Machine-learning estimates, not calculations

Task: estimate the ML-estimated HSE06 result for the C_Si-In_Si pair in β-Si3N4.
Answer: binding energy evaluated at the valence band's top 1.01 eV

Task: estimate the ML-HSE06 result for Co at an interstitial site with a single Ge atom replacing Zr as its nearest neighbour in monoclinic ZrO2 (remark: shallow levels aren't counted).
Answer: thermodynamic +3/+2 level above the valence band 1.29 eV

Task: estimate the ML-estimated HSE06 result for B on the Si sublattice adjacent to one Pd atom in place of a host Si atom in silicon.
Answer: neutral complex dissociation energy 0.8 eV

Task: estimate the ML-estimated HSE06 result for gallium on the silicon site paired with a Zn_Si substitution in quartz (SiO2) (space group P3221) (remark: shallow levels aren't counted).
Answer: location of ε(-1/-2) above the valence band edge 2.88 eV

Q: What does surrogate HSE06 give for a V_O vacancy next to a Cl_i interstitial in wurtzite ZnO?
A: The binding energy evaluated at mid-gap is 0.11 eV.

Q: What does ML-HSE06 give for manganese in place of one aluminum atom next to substitutional titanium on the aluminum sublattice in wurtzite AlN (remark: shallow levels aren't counted)?
A: The energy of the +2/+1 transition above the valence band top is 0.74 eV.

Q: What does ML-predicted HSE06 give for substitutional Cl on the As site directly beside substitutional Si on the As site in zinc-blende GaAs (space group F-43m)?
A: The stabilization energy of the pair in Cl_As(+2) + Si_As(-1) → Cl_As–Si_As(+1) is 0.58 eV.

Task: estimate the ML-estimated HSE06 result for Fe_i in the 0 charge state in β-Ga2O3.
Answer: diffusion barrier 0.24 eV

Task: estimate the ML-HSE06 result for lanthanum replacing a gallium atom beside cadmium in place of one gallium atom in wurtzite GaN (remark: shallow levels aren't counted).
Answer: thermodynamic charge transition level (0/-1) from the valence band 0.77 eV

Q: What does ML-estimated HSE06 give for one C atom in place of a host O atom directly beside F occupying one O site in cuprite Cu2O (remark: shallow levels aren't counted)?
A: The energy of the +1/0 transition below the conduction band bottom is 1.56 eV.

Task: estimate the ML-HSE06 result for a nearest-neighbor pair of a Cr_i interstitial and molybdenum at a hafnium site in monoclinic HfO2.
Answer: energy lowering upon pairing, Mo_Hf(-1) + Cr_i(0) → Mo_Hf–Cr_i(-1) 0.83 eV

Task: estimate the surrogate HSE06 result for the Ca_Sc-Sn_Sc complex in bixbyite Sc2O3.
Answer: fixed-charge binding energy for Ca_Sc(-1) + Sn_Sc(+1) → Ca_Sc–Sn_Sc(0) 0.33 eV

Task: estimate the ML-estimated HSE06 result for F at an interstitial site directly beside interstitial N in 2H-WS2.
Answer: binding energy (positive if they attract) (Fermi level at the conduction band's bottom) -0.05 eV

Q: What does surrogate HSE06 give for interstitial Cl next to interstitial O in cubic InP (space group F-43m)?
A: The binding energy (positive if they attract) (Cl_i(+1) + O_i(0) → Cl_i–O_i(+1)) is 0.42 eV.

Q: What does ML-predicted HSE06 give for a nearest-neighbor pair of substitutional lithium on the zirconium sublattice and calcium replacing a hafnium atom in HfZrO4 (space group Pc) (an ordered alloy) (remark: shallow levels aren't counted)?
A: The E(-1/-2) − E_VBM is 1.55 eV.

Q: What does ML-HSE06 give for the first-neighbour pair formed by the Y-on-Sr substitution and substitutional Sn on the Sr site in tetragonal SrTiO3?
A: The binding energy of the pair in charge state +3 is -0.07 eV.

Q: What does surrogate HSE06 give for interstitially diffusing Sn in charge state 0 in Si2N2O (orthorhombic)?
A: The rate-limiting migration barrier is 0.9 eV.

Q: What does ML-predicted r2SCAN give for In migration by the vacancy mechanism in Ta (space group Im-3m) (bcc, on Ta's site, paired with a vacancy of Ta)?
A: The kinetic barrier to long-range diffusion is 1 eV.

Q: What does surrogate HSE06 give for one Br atom in place of a host O atom directly beside In substituting for Be in wurtzite BeO (space group P63mc) (remark: shallow levels aren't counted)?
A: The transition level above valence band (0/-1) is 8.17 eV.

Q: What does ML-predicted HSE06 give for the Zn_O-V_Ga complex in crystalline InGaZnO4, with Ga and Zn ordered in rows?
A: The energy lowering upon pairing, Zn_O(+2) + v_Ga(-1) → Zn_O–v_Ga(+1) is 6.28 eV.

Q: What does ML-predicted HSE06 give for Te at a site normally held by O directly beside W on the Sn sublattice in alpha-SnO?
A: The binding energy for all-neutral constituents is 0.29 eV.

Task: estimate the ML-predicted HSE06 result for As on Ce's site next to Ga on Ce's site in fluorite CeO2.
Answer: binding energy (positive if they attract) (Fermi level at mid-gap) 0.64 eV

Q: What does ML-HSE06 give for Cl substituting for C in the first coordination shell of H at an interstitial site in diamond?
A: The binding energy (positive if they attract) (Cl_C(+2) + H_i(0) → Cl_C–H_i(+2)) is 3.31 eV.

Task: estimate the ML-estimated HSE06 result for an extra O atom between lattice sites next to C at a site normally held by O in hexagonal La2O3.
Answer: binding energy (positive if they attract) (C_O(+2) + O_i(-2) → C_O–O_i(0)) 2.3 eV